Machine-learning estimates for materials that may not exist (not first-principles results)

When the caesium auride (100) surface (space group Fm-3m, cubic) is calculated with ML-r²SCAN+rVV10, the ionization potential is 4.86 eV. We ran ML-r²SCAN, quasi-harmonic to first order on the niobium scandium oxide NbScO2 (space group R-3m, rhombohedral) and found that its mean linear thermal expansion at 300 K by r2SCAN is 6.3 10⁻⁶/K. When Fd-3m MgSc2S4(110)/P-4m2 AlGaAs2(100) [zincblende (110)] is calculated with ML-r²SCAN+rVV10 (remark: this method failed a lab check), the work of separation is 0.85 J/m². We ran ML-r²SCAN on the osmium ruthenium platinum oxide Os3Ru2PtO12 (space group P4_2/mnm, tetragonal) and found that its estimated band gap is 0.00 eV. We ran ML-r²SCAN on the (102) facet of silver zinc thallium telluride AgZn2TlTe4 (space group I-42m, tetragonal) and found that its adsorption energy of O by r2SCAN is 1.90 eV. When O-site C in Pb8Zr4Ti3SiO24 (space group I4mm, tetragonal) is calculated with ML-HSE06 (remark: further charges may be stable), the transition level above valence band (+1/0) is 2.03 eV. When the yttrium nickel aluminum silicide Y2Ni4AlSi3 (space group Pm, monoclinic) is calculated with ML-r²SCAN, the shear modulus is 70 GPa. When the magnesium beryllium telluride MgBe3Te4 (space group Pmn2_1, orthorhombic) is calculated with ML-r²SCAN+rVV10, the bulk modulus is 54 GPa. We ran ML-r²SCAN+rVV10 on the Y4Sc4ZnBi3Te2 (100) surface (space group Pnma, orthorhombic) and found that its surface energy is 1.05 J/m². When the hafnium tin oxide Hf2SnO5 (space group Pnma, orthorhombic) is calculated with ML-r²SCANh (remark: without LO-TO splitting), the top optical phonon is 786 cm⁻¹. When a Zn0.125Mg0.875S0.875Se0.125/Ge0.46875Si0.53125 heterostructure on a (001) InP substrate is calculated with ML-HSE06+SOC (remark: this method failed a lab check), the electron barrier from the first layer into the second is -0.76 eV. We ran ML-HSE06 on the (001) facet of cesium neodymium vanadium oxide Cs3NdV2O8 (space group P2_1/m, monoclinic) (from the bulk band edges) (remark: 4f levels left out) and found that its ionization potential is 6.30 eV. We ran ML-r²SCAN+U+rVV10 and HSE06 on Mg2MnCo2AgF12 (space group P-31c, trigonal) and found that its static permittivity is 5.75. When intermetallic InPd8Ga4 (space group I4/mmm, tetragonal) is calculated with ML-r²SCAN, the plasma frequency is 5.03 eV. When the (10-12) facet of zirconium carbide Zr3C (space group P-6m2, hexagonal) is calculated with ML-PBEsol, the surface energy is 1.95 J/m². When SrAl4SbTeS9 (space group P1) is calculated with ML-r²SCAN and HSE06, the static permittivity is 13.5. When Sn2O3 (space group R-3) is calculated with ML-HSE06, the estimated band gap is 3.24 eV. We ran ML-r²SCAN on the erbium nickel boride ErNiB4 (space group Pbam, orthorhombic) and found that its energy of formation is -0.61 eV per atom. When La2Zr6PdC3N4 (space group P3m1, trigonal) is calculated with ML-r²SCAN, the bulk modulus is 186 GPa. When the H interstitial in alumotantite (aluminum orthotantalate) is calculated with ML-r²SCAN with HSE06 band edges (remark: further charges may be stable), the transition level above valence band (+1/0) is 4.45 eV. When the calcium iron sulfide CaFe2S3 (space group Pm, monoclinic) is calculated with ML-r²SCAN, the mean electron mass is 7.7 electron masses. When Fm-3m CoSi2(111)/P-4m2 AlInP2(001) [zincblende (100)] is calculated with ML-r²SCAN+rVV10 with HSE06 band edges (remark: this method failed a lab check), the electron barrier is 1.19 eV. When Ga4Ge2N3 (space group R-3m, rhombohedral) is calculated with ML-r²SCAN, the bulk modulus is 119 GPa. When the titanium tantalum selenide TiTaSe3 (space group P2_1/m, monoclinic) is calculated with ML-HSE06, the estimated band gap is 0.00 eV. We ran ML-HSE06 on Ca on Ag's site in AgScS2 (space group P-42m) (remark: further charges may be stable) and found that its transition level above valence band (+1/0) is 2.26 eV. We ran ML-r²SCAN+rVV10 with HSE06 band edges on Cu3Au(111) on a BeO(11−20) (wurtzite type) substrate and found that its electron barrier is 5.30 eV. When Li(110) on a SiO2(0001) (quartz structure) substrate is calculated with ML-r²SCAN+rVV10 (remark: this method failed a lab check), the work of separation is 0.19 J/m². When Sr-site Pt in strontium titanium oxide Sr6TiO8 (space group Fm-3m, cubic) (optimal growth conditions for forming the defect) is calculated with ML-r²SCAN with HSE06 band edges (remark: further charges may be stable), the formation energy with Fermi level in mid gap is 1.37 eV. When the (10-13) facet of silver gallium telluride AgGaTe (space group P-6m2, hexagonal) is calculated with ML-r²SCAN+rVV10, the work function is 4.50 eV. We ran ML-r²SCAN+rVV10 with HSE06 band edges on 1L InSe supported on W(110) (remark: this method failed a lab check) and found that its electron barrier is 1.05 eV. We ran ML-PBEsol+SOC on intermetallic V6IrPd (space group Pm-3, cubic) and found that its resistivity at 300 K is 58 μΩ cm. We ran ML-r²SCAN+rVV10 on melt-quenched amorphous tin aluminum silicon oxide (Al/(Sn+Al+Si) = 0.17, Si/(Sn+Al+Si) = 0.09) (remark: a learned potential made the glass) and found that its density is 5.79 g/cm³.